## Mg$_{7}$Cd$_{8}$GeTe$_{8}$Se$_{8}$ in P1, #1
ML-HSEsol results
estimated VBM–CBM gap: 1.58 eV